Estimates from a network trained on simulations.

Calculations on Se<sub>4</sub>PdPt in P4/mmm, #123 with ML-r2SCAN+rVV10 yield a rigidity modulus of 26 GPa. With ML-r²SCAN, we obtain for Zn10B2Te3S8O2 in C2 a rigidity modulus of 34 GPa. Calculations on Hf<sub>2</sub>MoO<sub>5</sub> in P-1, #2 with ML-r2SCAN+rVV10 yield a rigidity modulus of 83 GPa. Calculations on Mn<sub>3</sub>BeSi<sub>4</sub> in P4/mmm, #123 with ML-r²SCAN yield a rigidity modulus of 140 GPa. Calculations on LaTaAl in C2/m, #12 with ML-r²SCAN yield a rigidity modulus of 37 GPa. Calculations on Fe<sub>4</sub>Ti<sub>3</sub>O<sub>12</sub> in P1, #1 with ML-r2SCAN+U yield a rigidity modulus of 76 GPa. With ML-r²SCAN, we obtain for Mo<sub>16</sub>Ni<sub>31</sub>Ir in Fmm2, #42 a rigidity modulus of 102 GPa. With ML-HSE, we obtain for Ce2TiO6 in Pbcn a rigidity modulus of 67 GPa. With ML-r²SCAN, we obtain for ScNi<sub>4</sub>P<sub>2</sub> in P4<sub>2</sub>/mnm, #136 a rigidity modulus of 83 GPa. With ML-GGA-PBEsol, we obtain for Sr<sub>2</sub>Y<sub>3</sub>N<sub>3</sub>H<sub>4</sub> in P-1, #2 a rigidity modulus of 49 GPa. With ML-r²SCAN, we obtain for Ti<sub>3</sub>NbC<sub>4</sub> in Cc, #9 a rigidity modulus of 203 GPa. With ML-r²SCAN, we obtain for Zr<sub>2</sub>PdMn in Amm2, #38 a rigidity modulus of 34 GPa. Calculations on BaCu2SnSeI3 in P1 with ML-r2SCAN+rVV10 yield a rigidity modulus of 10 GPa. With ML-r²SCAN, we obtain for Na<sub>2</sub>AgGa<sub>2</sub>P<sub>3</sub> in P6<sub>3</sub>/mmc, #194 a rigidity modulus of 30 GPa. With ML-r2SCAN+rVV10, we obtain for C<sub>10</sub>H<sub>15</sub>NO<sub>3</sub> in P2<sub>1</sub>, #4 a rigidity modulus of 6 GPa. Calculations on ReNOF<sub>4</sub> in P2<sub>1</sub>/m, #11 with ML-r2SCAN+rVV10 yield a rigidity modulus of 10 GPa.